Approximate values: calculated results with some random noise added.

For the conduction band offset (film relative to the substrate) for orthorhombic Ba2ZnAs2(010) with a β-PbF2(111) overlayer, the approximate r²SCAN+rVV10 with HSE06 band edges value is 0.7 eV.
In this work, the average segregation energy per defect for the C-doped Cu Σ5(210) grain boundary (interstitial site 2, 2× cell) at the approximate r2SCAN level is about -1.00 eV.
Property: segregation energy with respect to a bulk site; system: the B-for-Si substitution at plane 5, site 2 (4-fold coordinated by Si) in a-Ti0.50Si0.50-on-Si contact sample 20; approximate r²SCAN (VASP, relaxed) value: about -0.3 eV.
The short answer is that the approximate r²SCAN+rVV10 with HSE06 band edges conduction band offset (film relative to the substrate) for orthorhombic NaAlF4(010) with a trigonal Ge2Sb2Te5(0001) overlayer is about -3.4 eV.
If you need the association energy for neutral defects (energy released on pairing) for a P-on-Se substitution neighboring a Re-on-W substitution in 2H-WSe2 (remark: the donor level of Re_W is probably too deep), approximate HSE06 gives about 1.68 eV.
With exchange and correlation described by approximate r2SCAN, the work per unit area to separate the interface without relaxation for crystalline W3TiN4 deposited on a-ZrO2 (remark: a learned potential made the glass) is about 3.1 J/m2.
The approximate r2SCAN data give the E_seg,min for Sn solute in Mo at 900 K as about -1.40 eV.
Note on Si on Hf's site next to Ti on Hf's site in monoclinic HfO2 (P21/c): ε(0/-1) − E_v with approximate HSE06 is about 3.51 eV.
